Estimates, from a fitted model

Columns: ML-estimated enthalpy of formation [eV/at.]; ML-estimated Debye temperature θ_D [K]
hafnium tribromide, -1.6 130
potassium triiodide, -0.8 97
Y10Ir0.4Cd3.6, -0.28 220
Li2SnCl6, -1.6 220
Ti0.78Lu0.22O1.94 (Pca2_1, No. 29), -3.4 550
Mn3SiPt2, -0.56 320
AlIn (Pm-3m), 0.03 190
LiGeN (F-43m, No. 216), -0.40 500
Cs2TeF6, -2.6 150
FeAg2PSe4 (I-42m, No. 121), -0.22 190
Fe1.8Ba0.2Se3O19.75H15.5, -1.1 340
ErPO3, -3.2 380
BaHPdCl5, -1.6 170
YS0.472B5.428, -0.58 800
KGe10, -0.03 280
Hf3I2, -0.70 180